Machine-learning estimates, not calculations

| crystal | case | method | remark | transition level above valence band (+7/+5) [eV] |
|---|---|---|---|---|
| monoclinic HfO2 | Nb on Hf's site next to Se on O's site | ML-predicted HSE06 | shallow levels aren't counted | 0.53 |